{"formula": "hexagonal MgS", "sg": "P63mc", "case": "Cl_S center, growth conditions giving the lowest defect formation energy", "xc": "ML-r²SCAN with HSE06 band edges", "remark": "further charges may be stable", "defect formation energy E^f for a mid-gap Fermi level [eV]": -0.3}
{"formula": "Ga0.9375Al0.0625Sb/In0.1875Al0.8125As0.6875Sb0.3125 interface (substrate: In0.25Ga0.75As(001))", "xc": "ML-HSE06 + spin-orbit coupling", "remark": "this method failed a lab check", "barrier height for electrons going from the first layer to the second layer [eV]": 0.0}
{"formula": "monoclinic CsHfFeCu4Au3", "sg": "P21", "xc": "ML-DFT (r2SCAN)", "E_f [eV per atom]": -0.1}
{"formula": "MgTiV(PO4)3", "sg": "Cc", "xc": "ML-r²SCAN+U", "remark": "without LO-TO splitting", "top zone-centre optical mode [1/cm]": 1224}